Machine-learning estimates, not calculations

ML-estimated HSE06 gives one Zn atom in place of a host Si atom directly beside a single Au atom replacing Si in silicon (remark: shallow levels aren't counted) a distance of the -1/-2 level below the conduction band of 0.03 eV.

ML-predicted HSE06 predicts that one Li atom in place of a host Ga atom paired with a vacant As site at nearest-neighbour distance in zinc-blende GaAs has a binding energy when E_F lies at the valence band's top of 1.85 eV.

ML-predicted HSE06 predicts that Al on Si's site next to Sn on Si's site in β-Si3N4 (remark: shallow levels aren't counted) has a transition level above valence band (0/-1) of 0.68 eV.

estimated HSE06 gives a complex of a silver atom occupying a tin site and substitutional nitrogen on the oxygen sublattice in rutile SnO2 a stabilization energy of the pair in Ag_Sn(0) + N_O(+4) → Ag_Sn–N_O(+4) of 4.03 eV.